formula, functional, remark, Schottky barrier height for electrons [eV]
Ni4B3 on ZnO(0001), ML-r2SCAN with HSE06 band edges, this method failed a lab check, -0.31
ZrRuSi on 4H-SiC(0001), ML-r2SCAN with HSE06 band edges, this method failed a lab check, 1.21
Ti2N on F-terminated diamond(110), ML-r2SCAN with HSE06 band edges, this method failed a lab check, 1.20
NiBi2 on GaN(0001), ML-r2SCAN with HSE06 band edges, this method failed a lab check, 0.65
Zr3Cu4Si2 on InP(100), ML-r2SCAN with HSE06 band edges, this method failed a lab check, 0.33
AuAl2 on AlN(10-10), ML-r2SCAN with HSE06 band edges, this method failed a lab check, 2.61
Cr3Ge on InAs(100), ML-r2SCAN with HSE06 band edges, this method failed a lab check, -0.34
ZrC on AlGaN2(10-10), ML-r2SCAN with HSE06 band edges, this method failed a lab check, 1.65
BeAu on GaN(0001), ML-r2SCAN with HSE06 band edges, this method failed a lab check, 0.65
PdCu3 on Ge(100), ML-r2SCAN with HSE06 band edges, this method failed a lab check, 0.58
"TiAl3 on Si(001), with segregated Pt", ML-r2SCAN with HSE06 band edges, this method failed a lab check, 0.47
PtSn on 6H-SiC(000-1), ML-r2SCAN with HSE06 band edges, this method failed a lab check, 0.99